ML estimates for known or invented materials (not first-principles results).

Q: What does ML-RPBE give for an AlTi15N16(310) slab (space group Im-3m, #229)?
A: The OH adsorption energy using the revised PBE functional of Hammer, Hansen and Nørskov is -1.39 eV.

Task: estimate the ML-HSE result for the (110) face of MgSbO(PO4) (space group P-1, #2) (from the bulk band edges).
Answer: VBM depth below vacuum 7.71 eV

Task: estimate the ML-r²SCAN result for a HfV8MoIn2(001) slab (space group Cccm, #66).
Answer: E_vac − EF 4.08 eV

Task: estimate the ML-HSE06+D3 result for HgCdZn(SeH)Se2Br (space group P-1).
Answer: predicted band gap 2.08 eV

Task: estimate the ML-r²SCAN result for the (010) face of La4Ga6O12(O2) (space group Fmm2, #42).
Answer: specific surface energy 0.92 J m⁻²

Q: What does ML-GGA-PBEsol give for YInCl6 (space group C2, #5)?
A: The shear modulus μ is 5.6 GPa.

Task: estimate the ML-HSE06 + SOC result for the junction between AlAsSb (Sb content 81.25%) and InSb, coherently strained to (001)-oriented GaSb (remark: this method failed a lab check).
Answer: valence band offset ΔEv (positive if lower in InSb) -0.81 eV

Task: estimate the ML-r²SCAN+rVV10 result for the Zr-terminated aluminium diboride-type ZrB2(0001)/Mg(0001) interface (remark: this method failed a lab check).
Answer: reversible work per unit area to separate the interface into two free surfaces 2.53 J m⁻²

Task: estimate the ML-HSE result for H10N3O3 (space group P-1, #2).
Answer: predicted band gap 5.94 eV

Task: estimate the ML-r²SCAN result for Gd2O2(SeO4) (space group I-42m, #121).
Answer: hole effective mass 3.4 m_e

Task: estimate the ML-r²SCAN result for AlSi3C3N (space group R3m, #160).
Answer: E_f -0.58 eV atom⁻¹

Task: estimate the ML-r²SCAN result for CaBi2O4 (space group P1, #1).
Answer: CBM effective mass 0.88 m_e